Surrogate-model predictions

estimated r²SCAN+rVV10 predicts that Ti(0001) on ZrO2(−111) (baddeleyite structure) (remark: this method failed a lab check: a work of adhesion's change between two substrates) has a work of separation of 2.57 J/m².
estimated r²SCAN+rVV10 predicts that η′-Cu$_6$Sn$_5$ (001) deposited on cubic cadmium telluride (110) (remark: this method failed a lab check: work of separation) has a work of separation of 0.75 J/m².
estimated r²SCAN+rVV10 predicts that vanadium (110) in contact with ceria (110) (remark: this method failed a lab check: a work of adhesion's change between two substrates) has a work of separation of 3.28 J/m².
estimated r²SCAN+rVV10 gives bcc molybdenum (100) deposited on hexagonal thulium (10-10) a work of separation of 3.5 J/m².
estimated r²SCAN+rVV10 predicts that fcc rhodium (111) deposited on rhombohedral zinc hexafluorostannate (01-12) (remark: this method failed a lab check: work of separation) has a work of separation of 0.42 J/m².
estimated r²SCAN+rVV10 gives tetragonal copper gallium sulfide (110) deposited on rhombohedral bismuth telluride (0001) a work of separation of 0.28 J/m².
estimated r²SCAN+rVV10 gives cubic LaMg (111) deposited on cubic ZrIr$_3$ (111) a work of separation of 3.72 J/m².
estimated r²SCAN+rVV10 predicts that hexagonal titanium (10-10) deposited on rock-salt lanthanum bismuthide (100) has a work of separation of 2.13 J/m².